Machine-learning estimates, not calculations

* monoclinic zirconia [P2₁/c], (Sn_Zr + Oᵢ) complex: ML-predicted HSE06 binding energy (positive if they attract) (Sn_Zr(0) + O_i(-2) → Sn_Zr–O_i(-2)) 0.08 eV
* 2H-tungsten diselenide [P6₃/mmc], (Hf_W + Re_W) complex: estimated HSE06 binding energy (positive if they attract) (Hf_W(-1) + Re_W(+1) → Hf_W–Re_W(0)) 0.52 eV
* cubic C (carbon) [Fd3̄m], (Sb_C + Crᵢ) complex: ML-predicted HSE06 binding energy (positive if they attract) (Sb_C(+1) + Cr_i(+1) → Sb_C–Cr_i(+2)) -0.58 eV
* 4H-silicon carbide, (Clᵢ + Liᵢ) complex: ML-predicted HSE06 binding energy (positive if they attract) (Fermi level at the valence band's top) 0.18 eV
* monoclinic gallium oxide, (Mo_Ga + Re_Ga) complex: ML-predicted HSE06 binding energy (positive if they attract) (Mo_Ga(+2) + Re_Ga(+3) → Mo_Ga–Re_Ga(+5)) -1.85 eV
* diamond cubic Si [Fd-3m], Bi on Si's site next to interstitial Cl: estimated HSE06 binding energy (positive if they attract) (Bi_Si(0) + Cl_i(0) → Bi_Si–Cl_i(0)) 0.58 eV
* diamond-cubic Ge [Fd-3m], Sn on Ge's site next to interstitial F: surrogate HSE06 binding energy (positive if they attract) (Sn_Ge(0) + F_i(+1) → Sn_Ge–F_i(+1)) -0.02 eV
* α-alumina, (La_Al + Sn_Al) complex: surrogate HSE06 binding energy (positive if they attract) (La_Al(+1) + Sn_Al(+1) → La_Al–Sn_Al(+2)) -0.07 eV
* orthorhombic HfO₂ (hafnium oxide) [Pca2₁], (La_Hf + Re_Hf) complex: surrogate HSE06 binding energy (positive if they attract) (between neutral defects) 3.49 eV
* zinc-blende indium phosphide, (Nb_In + Vac_In) complex: estimated HSE06 binding energy (positive if they attract) (between neutral defects) 2.02 eV
* zinc-blende SiGe [F-43m], As on Ge's site next to a vacancy of Si, an ordered alloy: surrogate HSE06 binding energy (positive if they attract) (Fermi level at the conduction band's bottom) 1.64 eV
* wurtzite gallium nitride [P6₃mc], (Hf_Ga + Feᵢ) complex: ML-predicted HSE06 binding energy (positive if they attract) (Hf_Ga(+1) + Fe_i(+1) → Hf_Ga–Fe_i(+2)) -0.37 eV
* rhombohedral lanthanum aluminate, (Sr_La + Zn_La) complex: ML-HSE06 binding energy (positive if they attract) (between neutral defects) 0.57 eV
* zinc-blende gallium arsenide, (Zr_Ga + Coᵢ) complex: ML-estimated HSE06 binding energy (positive if they attract) (Zr_Ga(+1) + Co_i(+1) + 2 e⁻ → Zr_Ga–Co_i(0)) 0.04 eV
* wurtzite AlN [P63mc], Ga on Al's site next to Re on Al's site: surrogate HSE06 binding energy (positive if they attract) (Ga_Al(0) + Re_Al(0) → Ga_Al–Re_Al(0)) 0.02 eV
* zinc-blende ZnSe, (C_Zn + F_Se) complex: ML-estimated HSE06 binding energy (positive if they attract) (C_Zn(+2) + F_Se(+1) → C_Zn–F_Se(+3)) 0.15 eV
* CaF2 [Fm-3m], Se on F's site next to interstitial F: ML-HSE06 binding energy (positive if they attract) (Se_F(+3) + F_i(+1) → Se_F–F_i(+4)) 1.78 eV
* 2H-molybdenum disulfide, (Vac_Mo + Cuᵢ) complex: ML-predicted HSE06 binding energy (positive if they attract) (between neutral defects) 2.35 eV
* rock-salt magnesium oxide, (Cl_O + Liᵢ) complex: ML-HSE06 binding energy (positive if they attract) (Fermi level at mid-gap) -0.35 eV
* cubic BAs [F-43m], Sb on B's site next to Zn on B's site: estimated HSE06 binding energy (positive if they attract) (Sb_B(+1) + Zn_B(-1) → Sb_B–Zn_B(0)) 0.38 eV
* Si2N2O [Cmc21], vacancy of O next to interstitial Mn: surrogate HSE06 binding energy (positive if they attract) (v_O(0) + Mn_i(+2) → v_O–Mn_i(+2)) 1.49 eV
* hafnon (hafnium silicate), (Al_Si + Sr_Hf) complex: ML-estimated HSE06 binding energy (positive if they attract) (Al_Si(0) + Sr_Hf(0) → Al_Si–Sr_Hf(0)) 0.45 eV
* CuAu-I ordered InGaAs₂ [P4̄m2], (P_In + Mnᵢ) complex, ordered mixed crystal: ML-estimated HSE06 binding energy (positive if they attract) (between neutral defects) 0.85 eV
* rutile germanium dioxide [P4₂/mnm], (Br_O + P_O) complex: ML-HSE06 binding energy (positive if they attract) (Br_O(+1) + P_O(+5) → Br_O–P_O(+6)) -0.89 eV